Properties predicted by machine learning for possibly hypothetical materials (not simulated directly).

ML-r2SCAN predicts that Ga₃Co in contact with ZrO₂ (remark: a learned potential made the glass) has a rigid work of separation of 0.77 J m-2.
ML-r2SCAN+U and HSE06 predicts that orthorhombic BaW₂F₈ (barium tungsten fluoride) in Immm has a high-frequency dielectric constant of 2.58.
ML-r2SCAN+rVV10 predicts that the (110) surface of MoSe2O5 in C2/c (from the bulk band edges) has a VBM depth below vacuum of 5.38 eV.
ML-HSE06 predicts that hexagonal As₃Ba₅FO₁₂ in P6₃/m has an estimated energy gap of 6.15 eV.
ML-r2SCAN, quasi-harmonic to first order gives tetragonal CaF₆La₂O₂Ra in P4mm an average linear CTE at 300 K (r2SCAN) of 17.1 ppm/°C.
ML-r2SCAN+rVV10 with HSE06 band edges gives Fm-3m PtIn2(111) on R-3m SrNiF6(11-20) (remark: this method failed a lab check) a Schottky barrier height for electrons of 0.48 eV.
ML-r2SCAN gives orthorhombic NiPd₂Te₂ (nickel palladium telluride) in Cmme a bulk modulus B_0 of 96 GPa.
ML-r2SCAN+rVV10 gives amorphous Ta-Al-Y-O (cation ratio Ta:Al:Y = 55:27:18) (remark: a learned potential made the glass) a formation energy E_f of -3.23 eV/atom.